The following values are all machine-learning estimates of the named functional's results, rather than calculations or measurements. Some random noise has been added.

Q: What is the surrogate HSE06 binding energy (drop in energy from two distant neutral defects to one neutral pair) for Ge (Fd-3m) with an extra N atom between lattice sites sitting right next to Li occupying one Ge site? A: 2.3 eV.
The predicted stepwise interstitial binding energy for an extra Mn atom between lattice sites added to a vacancy decorated with one Al on adjacent substitutional sites in Si (Fd-3m) (remark: all defects neutral), using surrogate HSE06, is 2.8 eV.
In the case of Hf at an interstitial site trapped by a single Sb3V defect in Ge (Fd-3m), the capture energy (drop in energy on adding one neutral interstitial to the neutral cluster) from surrogate HSE06 is 2.2 eV.
Modelling Y at a site normally held by Si and a single Cr interstitial side by side in silicon with surrogate HSE06, one finds that the pair binding strength (energy by which the neutral pair lies below its separate neutral constituents) is 2.1 eV.
Surrogate HSE06 binding energy of the added interstitial for Zr at an interstitial site held at a cluster of one Sb substituted next to a vacancy in Si (remark: all defects neutral): 3.28 eV.
The short answer is that the surrogate HSE06 complex binding energy (sum of the two neutral formation energies minus that of the neutral pair) for a defect pair in germanium with Fe on a host lattice site next to Fe on the Ge sublattice is 1.3 eV.
Within the surrogate HSE06 approximation, the stepwise interstitial binding energy for the Pd interstitial trapped by a monovacancy with three B substituted in its first shell in silicon (remark: all defects neutral) takes the value 3.7 eV.
The surrogate HSE06 result for the defect-defect binding energy of the Ta_i defect directly beside vanadium substituting for Ge in SiGe (F-43m) (remark: all defects neutral) is about 2.1 eV.
Entry for silicon containing the Ti_i defect attached to the GaV cluster: surrogate HSE06 interstitial trapping energy (energy before capture minus energy after, neutral charge states throughout) = 2.9 eV.
Going by surrogate HSE06, the pair binding energy (energy of the isolated neutral defects minus that of the neutral pair) for substitutional C on the Si site and substitutional Ni on the Si site side by side in SiGe should be about 0.0 eV.
In surrogate HSE06, the binding energy associated with Cu occupying one Si site with a single Y atom replacing Ge as its nearest neighbour in SiGe (F-43m) (remark: all defects neutral) is 1.91 eV.
Surrogate HSE06 predicts the pair binding energy (neutral charge states, negative if unbound) for Nb on the Si sublattice paired with a substitutional Zn atom at nearest-neighbour distance in Si to be about 1.7 eV.
In surrogate HSE06, the neutral binding energy (referenced to the two isolated neutral defects, positive if pairing is favoured) associated with Ge containing substitutional B on the Ge site and Cl at an interstitial site as nearest neighbours is 1.0 eV.
System: a monovacancy with three P substituted in its first shell in germanium; functional: surrogate HSE06; total binding energy (energy released on assembling the neutral cluster from isolated neutral defects): 3.9 eV.
Note on a single Al atom replacing Si with an interstitial Pd atom as its nearest neighbour in SiGe, ordered as zinc blende (the real alloy is random): binding energy (cost of moving the two defects far apart, all species neutral) with surrogate HSE06 is 1.4 eV.
In this work, the neutral complex binding energy for the Ni_Si substitutional defect with substitutional Mg on the Si site as its nearest neighbour in SiGe, ordered as zinc blende (the real alloy is random) at the surrogate HSE06 level is 0.3 eV.
At the surrogate HSE06 level, the neutral binding energy (referenced to the two isolated neutral defects, positive if pairing is favoured) for the 1NN complex of the Li_Si substitutional defect with an interstitial Ni atom in silicon is about 2.6 eV.
As for a vacancy with one Mg and two Be on neighbouring lattice sites in Ge (Fd-3m), the total association energy (energy released when the vacancy and all dopants come together, all species neutral) with surrogate HSE06 comes out at 2.7 eV.
